Estimates for ideal, clean interfaces

{"formula": "delafossite PtCoO2(0001)/orthorhombic BeSiN2(100) stack", "xc": "ML-predicted r²SCAN+rVV10", "remark": "this method failed a lab check: work of separation", "W_sep [J/m2]": 4.74}
{"formula": "Pm-3m Ni3Si(110) on P63/mmc Re(0001)", "xc": "ML-predicted r²SCAN+rVV10", "W_sep [J/m2]": 5.17}